triclinic In2SSe3Zn (P1) by ML-r2SCAN -> refractive index 2.56
orthorhombic CGeSi2 (Pbca) by ML-r²SCANh, of the electrons alone, at long wavelengths -> refractive index 3.31